RbSb(PO4)2 (R-3) by ML-r2SCAN => ionic contribution to the dielectric constant 3.9
Cu2Pd6Ti3 (P-1, #2) by ML-r2SCAN => spin polarization P of the electric current -2 %
Sc5Si3P (P63/mcm, #193) by ML-r2SCAN => incompressibility K 92 GPa
Ca2Ni4FeAs3 (P-4m2) by ML-r2SCAN => lowest plasmon excitation energy 16 eV
LaCu2Al6 (P4/mmm, #123) by ML-r2SCAN => density of states at the Fermi level 0.35 per eV per atom
YHf3N3 (P21/m, #11) by ML-r2SCAN => reflectivity at 650 nm 51 %
CsAcHgSe3 (Cmcm, #63) by ML-r2SCAN+rVV10 => binding energy per atom relative to free atoms (SOC included) 3.7 eV/atom
Ag2In2GeS6 (Cc) by ML-r2SCAN => birefringence δ 0.06
Au5ZnBi (P4/mmm, #123) by ML-r2SCAN => C13 100 GPa
TiI2Cl (Amm2, #38) by ML-r2SCAN+U+rVV10 shifted to the HSE06 gap => birefringence Δn at 589 nm 0.3
AgGeO(AsO4) (P21, #4) by ML-r2SCAN + SOC => r2SCAN gap with SOC 1.2 eV
Al3Si6As4Os2Pt2 (Pbcn, #60), at 300 K by ML-r2SCAN => c-axis phonon thermal conductivity kph 10 W/(m K)
Cs3Tl2Sb10F35 (P4/mmm, #123) by ML-r2SCAN => cohesive energy (E_coh) 3.8 eV/atom
SrRhO2 (C2/m, #12) by ML-r2SCAN => hole effective mass along the c axis 1.6 m_e
K4Na4ZnPb3Cl16 (Imm2, #44) by ML-r2SCAN+U+rVV10 shifted to the HSE06 gap => absorption threshold for vertical transitions at α = 10 μm⁻¹ 4.8 eV
NbFeCoRu (F-43m) by ML-r2SCAN => Im(ε) at 633 nm 29
NiPd7Pt4 (P-3m1, #164) by ML-r2SCAN => density of states at the Fermi level with spin-orbit coupling 1.3 per eV per atom
SrLaGaReO6 (P-43m, #215) by ML-HSE06 => μ_0M_s 0.00 T
C16H11OAu (P1, #1) by ML-r2SCAN+rVV10 shifted to the HSE06 gap => Abbe number 15
V2Co3Ru3 (R3m) by ML-r2SCAN => spin polarization ratio at the Fermi level -31 %
Cl2BiH6 (Fm-3m), (331) surface by ML-r2SCAN => average surface stress (fxx + fyy)/2 (positive in tension) 0.2 N/m
V5O6(BO3) (Cmc21, #36) by ML-r2SCAN+U => predicted dE_g^dir/d ln V 1.2 eV
ScZr2Co3 (P4/mmm, #123) by ML-r2SCAN => reflectivity at 550 nm 47 %
Ni7GaGe2 (Cmmm, #65) by ML-r2SCAN => imaginary part of the dielectric constant due to interband transitions at 1.5 eV 31